formula	symmetry	system	functional	remark	result
La₃Sc₃MoO₁₂	#148	(112̄0) surface, from the bulk band edges	ML-HSE06	-	ionization potential 5.86 eV
c-BN (110) covered by YSb (100)	-	-	ML-r2SCAN+rVV10 with HSE06 band edges	this method failed a lab check	electron barrier 2.08 eV
Al₂O₃-SiO₂-Y₂O₃ glass (molar ratio 41.9:52.9:5.1)	-	-	an ML model of a learned potential	-	density 2.80 g/cm³
Mo3Si on O-terminated diamond(001)	-	-	ML-r2SCAN with HSE06 band edges	this method failed a lab check	electron barrier 3.16 eV
LaTiNbO₆	#149	(112̄2) surface	ML-r2SCAN+rVV10	-	surface energy 1.10 J/m²
LaPtRhSi2	I-4m2	-	ML-r2SCAN	-	plasma frequency 4.19 eV
MgF₂ (100)/WSe₂ (0001) heterojunction	-	-	ML-r2SCAN+rVV10 with HSE06 band edges	-	valence offset (film less substrate) -6.22 eV
AgCuN₂	#63	-	ML-r2SCAN	-	mean electron mass 0.49 electron masses
PdTi₁₁O₂₄	#8	-	ML-r2SCAN	-	bulk modulus 198 GPa
Ta₂O₅-TiO₂-TeO₂-ZrO₂ glass (molar ratio 26.6:36.7:26.6:10.1)	-	-	ML-r2SCAN+rVV10	a learned potential made the glass	formation energy -2.77 eV/atom
AlGaN₂ (010) [wurtzite (10-10)] covered by HfSi (110), fit 2	-	-	ML-r2SCAN+rVV10 with HSE06 band edges	this method failed a lab check	electron barrier 1.84 eV
AuAl₂ (111)–1L WSe₂ interface	-	-	ML-r2SCAN+rVV10 with HSE06 band edges	this method failed a lab check	electron barrier 0.73 eV
RhO₂/α-Ga₂O₃ (0001) Schottky junction	-	-	ML-r2SCAN	-	interface energy 1.42 J/m²
S₄₂Te₃₇Sb₁₃Ge₈ glass	-	-	ML-r2SCAN+D3	a learned potential made the glass	estimated gap without tail states 1.21 eV
CaCrP2O7	P-1	-	ML-r2SCAN+U	-	hole mass 22.6 m_e
Sr₄As₂O (001) covered by LaB₆ (111)	-	-	ML-r2SCAN+rVV10 with HSE06 band edges	this method failed a lab check	electron barrier 0.63 eV
crystalline Mo₃TiC₄/a-HfSiO₄ interface, with 4.5 interfacial O atoms per nm²	-	-	ML-r2SCAN	a learned potential made the glass; this method failed a lab check	effective work function 4.46 eV
Ba₃Y₂InCu₃Si₉	#6	(101) surface	ML-PBEsol	-	work function 3.35 eV
Na₅Pr₅Te₄Se₆	#6	(101̄) surface	ML-r2SCAN	-	surface energy 0.41 J/m²
K₃NiHf₃O₈	#12	-	ML-r2SCAN+U	-	mean electron mass 8.2 electron masses
Ba6IrPt2Au	R3	-	ML-r2SCAN	-	estimated band gap 0.00 eV
amorphous Al64N29H7 at 2.336 g/cm³	-	-	ML-r2SCAN+rVV10	a learned potential made the glass	formation energy -0.69 eV/atom
Si₀.₄₆Y₀.₃₄Sr₀.₂O₁.₂₉N₀.₂₃ glass	-	-	ML-HSE06	a learned potential made the glass	estimated gap with tail states 4.52 eV
CeDyS₃	#11	(101) surface	ML-RPBE	-	adsorption energy of H by RPBE 0.14 eV